Surrogate-model predictions

InGaZnO4 in P2/m, Nb on Zn's site next to Zn on Ga's site, an ordered alloy / ML-estimated HSE06 (remark: shallow levels aren't counted) / ε(+2/+1) − E_V 2.49 eV
zinc-blende GaAs, potassium atom occupying a gallium site paired with nitrogen in place of one arsenic atom / ML-estimated HSE06 (remark: shallow levels aren't counted) / ε(-1/-2) above the valence band maximum 0.61 eV
zinc-blende GaSb in F-43m, Ga at a site normally held by Sb in the first coordination shell of substitutional Na on the Ga site / surrogate HSE06 (remark: shallow levels aren't counted) / -1/-2 ionization level above the VBM 0.32 eV
β-Si3N4, C on the N sublattice as a nearest neighbour of substitutional Zr on the Si site / ML-estimated HSE06 (remark: shallow levels aren't counted) / position of the +1/0 level above the VBM 1.27 eV
monoclinic ZrO2 in P21/c, Zr interstitial next to substitutional Si on the Zr site / ML-HSE06 (remark: shallow levels aren't counted) / transition level above valence band (+2/0) 4.2 eV
rutile SnO2 in P42/mnm, Mn on Sn's site next to P on Sn's site / surrogate HSE06 (remark: shallow levels aren't counted) / transition level above valence band (+2/+1) 0.78 eV
hexagonal La2O3 in P-3m1, Si_O substitution next to Ti in place of one La atom / ML-predicted HSE06 (remark: shallow levels aren't counted) / thermodynamic +7/+5 level above the valence band 2.07 eV
4H-SiC, P-on-C substitution as a nearest neighbour of a vacancy on the C sublattice / ML-predicted HSE06 (remark: shallow levels aren't counted) / energy of the +1/0 transition above the valence band top 2.06 eV
m-HfO2, Fe_Hf-O_i pair / surrogate HSE06 (remark: shallow levels aren't counted) / transition level above valence band (+2/+1) 0.59 eV
bulk 2H-MoS2, nearest-neighbor pair of hafnium on the molybdenum site and fluorine at a sulfur site / estimated HSE06 (remark: shallow levels aren't counted) / thermodynamic 0/-1 level above the valence band 0.28 eV
2H-WSe2 in P63/mmc, Sn_W-O_i pair / ML-estimated HSE06 (remark: shallow levels aren't counted) / position of the 0/-1 level above the VBM 0.4 eV
α-quartz SiO2, complex of F substituting for O and an extra, interstitial Li atom / ML-predicted HSE06 (remark: shallow levels aren't counted) / transition level above valence band (0/-2) 7.66 eV
2H-AlN, sodium at the aluminum position paired with the vanadium interstitial / ML-predicted HSE06 (remark: shallow levels aren't counted) / ε(0/+) − Ev 2.15 eV
cubic CeO2, Nb at a site normally held by Ce paired with one Sn atom in place of a host Ce atom at nearest-neighbour distance / ML-predicted HSE06 (remark: shallow levels aren't counted) / ε(+2/+1) above the valence band maximum 0.54 eV
In0.5Ga0.5As, with In and Ga in alternate (001) planes (the real alloy is mostly random), K on In's site next to interstitial Cu / ML-estimated HSE06 (remark: shallow levels aren't counted) / +1/0 level, VBM-referenced 0.01 eV
alpha-Ge, Bi on Ge's site next to interstitial Li / ML-predicted HSE06 (remark: shallow levels aren't counted) / +2/0 thermodynamic level (from VBM) 0.58 eV